Learned estimates of DFT results (not calculations).

When FeRhZn₂ in Pmmn, #59 is calculated with ML-r2SCAN meta-GGA, the minimum unscreened ħω_p over polarizations is 3.30 eV.

We ran ML-r²SCAN+U on CuMn₃O₄ in R3̄m, #166 and found that its mass per unit volume is 5.46 g/cm3.

When ordered RbSrAs₀.₅P₀.₅ in R3̄m, #166 is calculated with ML-HSE06 hybrid DFT, the n_max − n_min is 0.063.

When AuO₄SnZr in P4/mnc, #128 is calculated with ML-r2SCAN meta-GGA, the atomisation energy per atom is 5.45 eV per atom.

We ran ML-r2SCAN meta-GGA on Sc4AlN5 in Cc and found that its predicted smallest direct gap is 1.25 eV.

When Cr₂I₂O₉P₃ in R3̄m, #166 is calculated with ML-r²SCAN+U+rVV10, the maximum phonon gap width Δω_max is 204 cm^-1.

When AlC₄Hf₂Ta₂V in P6₃/mmc, #194 is calculated with ML-r2SCAN meta-GGA, the electronic density of states at the Fermi level N(EF) is 0.255 per eV per atom.

When Ga₅Sc₂ in C2/m, #12 is calculated with ML-r2SCAN meta-GGA, the average interband contribution to Im(ε) in the 800–2500 nm range is 43.3.